Pd migration by the vacancy mechanism in Mn3Sb4Pd3S16 (P-3m1) (charge: 2, path: the easiest) was studied in ML-HSE06 on a learned potential's paths, where its diffusion barrier equals 1.54 eV.